Values estimated by a neural network (not first-principles results).

Task: estimate the ML-r2SCAN, quasi-harmonic to first order result for rhombohedral NbVGeC (space group R3m).
Answer: mean linear thermal expansion coefficient at 300 K from r2SCAN 7 ppm/K

Task: estimate the ML-r2SCAN+U result for NbSeO4·H2O (space group C2/c).
Answer: K0 44 GPa

Q: What does ML-r2SCAN+rVV10 with HSE06 band edges give for monolayer GeSe/Bi(0001) (remark: this method failed a lab check)?
A: The n-type Schottky barrier height is 1.0 eV.

Q: What does ML-HSE06 give for Ba2CaGa3As3Pd3O15 (space group Fmmm)?
A: The predicted bandgap energy is 2.4 eV.